Output of a DFT surrogate.

ML-r²SCAN predicts that the (010) surface of TlScTe2 [Ccce] has an ionization energy of 3.93 eV. ML-HSE06 predicts that caesium manganese chloride [P63cm] has an electronic permittivity of 2.89. ML-r²SCAN predicts that a-Si0.54Ga0.32Ba0.14Ox (remark: a learned potential made the glass) has a static dielectric constant of 7.18. ML-r2SCAN+rVV10 gives a neutral Hf vacancy in Hf6N5 [C2/m] (Hf-rich) a formation energy of 2.43 eV. ML-r2SCAN+rVV10 with HSE06 band edges predicts that Co2Si(001) on hexagonal MoS2(0001) (remark: this method failed a lab check) has an electron barrier of 0.63 eV. ML-r²SCAN predicts that a-Hf0.66B0.34Ox (remark: a learned potential made the glass) has a static dielectric constant of 13.7. an ML model of the study of adsorption in HSE06+D4 (starting from r2SCAN's structures) predicts that the (100) surface plane of Mn2Pt6B (manganese platinum boride) [P4/mmm] has an adsorption energy of S by HSE06+D4 of -1.99 eV. ML-r2SCAN and r2SCAN+rVV10 predicts that Cd2HgSe3 (cadmium mercury selenide) [Imm2] has a static dielectric constant of 14.0. an ML model of a dielectric-dependent hybrid with spin–orbit coupling gives PbHfO3/KNbO3 grown on CaTiO3(001) (remark: this method failed a lab check) a hole barrier from the first layer into the second of 1.10 eV. ML-r²SCAN gives Tl5SbS5 [Cmc21] a hole mass of 1.20 m_e. ML-r²SCAN gives SrLu2F8 (strontium lutetium fluoride) [P4/m] an electron effective mass of 0.56 electron masses. ML-r²SCAN gives Si in Ni at 550 K a free energy of segregation to grain boundaries of -0.41 eV. ML-HSE06 predicts that the (120) surface of Ag3AsS4 [Pmn21] (from the bulk band edges) has an ionization energy of 6.15 eV. ML-HSE06 gives the (011) surface of Al2BiSb [Pmc21] (from the bulk band edges) an ionization energy of 4.84 eV. ML-r²SCAN gives a Hf3Bi gate on a-Al2O3, with 4.5 interfacial O atoms per nm² (remark: a learned potential made the glass; this method failed a lab check) an effective work function of 3.70 eV. ML-r2SCAN+rVV10 gives Ag(100) on a LaCuOSe(102) substrate (remark: this method failed a lab check) a work of separation of 1.03 J/m². ML-r2SCAN+rVV10 gives the (100) surface of PbCuS2 [Amm2] a work function of 4.79 eV. ML-r²SCAN predicts that the (10-13) surface of ThMgAsN [P3m1] has an ionization energy of 3.95 eV. ML-r2SCAN with HSE06 band edges predicts that an oxygen self-interstitial in Sr3EuSn12O16 (strontium europium tin oxide) [P-6] (remark: further charges may be stable) has a transition level above valence band (0/-1) of 0.79 eV. ML-r²SCAN gives the (101) surface of NaNiGa2 [Pmmn] an adsorption energy of CH3 by r2SCAN of 0.51 eV. ML-r2SCAN+rVV10 gives Sc2GeSe5 (100) [Pnc2] a surface energy of 0.42 J/m². ML-r²SCAN predicts that NaAgZrF6 (sodium silver zirconium fluoride) [P3] has a hole mass of 26.9 m_e. ML-RPBE predicts that the (001) surface plane of Na-Au-Bi compound Na2Au3Bi5 [Cmc21] has an adsorption energy of C by RPBE of 4.38 eV. an ML model of the bands' velocities (r2SCAN, with PBEsol's spin-orbit correction) predicts that the Y-Mg-Pt compound YMg4Pt [I4/mmm] has a plasma energy in r2SCAN of 4.29 eV. ML-r2SCAN+rVV10 gives the Hf(10-10)/α-In2Se3 monolayer (tetrahedral In down) contact a unrelaxed work of separation of 5.87 J/m². ML-r2SCAN+rVV10 predicts that the (112) surface plane of Cs2AuH2 (cesium gold hydride) [I4/mmm] has a surface energy of 0.21 J/m². ML-r2SCAN+rVV10 gives Pm-3m LaB6(111) on Fddd TiGe2(010) (remark: this method failed a lab check) a work of separation of 1.55 J/m². ML-r2SCAN+rVV10 with HSE06 band edges gives the TiN(110)/InSe monolayer contact (remark: this method failed a lab check) an electron barrier of 0.64 eV. ML-r²SCAN gives Mn2Br8Ga3In2Si [R-3m] an estimated band gap of 1.74 eV. ML-r2SCAN+rVV10 gives paired Dy-on-Hg and Hg-on-Dy antisites in CsDyHgTe3 (cesium dysprosium mercury telluride) [Cmcm] (charge: 0) an energy to exchange two nearby atoms of 1.94 eV. ML-r2SCAN+rVV10 predicts that Ir(001) bonded to monazite-type LaPO4(001) (remark: this method failed a lab check) has a work of separation of 1.07 J/m². ML-r²SCAN predicts that Hf4CH3 (10-10) [P63mc] has a work function of 3.58 eV.